SrCoCu3Sn3Pd13 (P1) was studied in ML-DFT (r2SCAN), where its percentage of solar radiation absorbed by an opaque slab equals 37.2 %.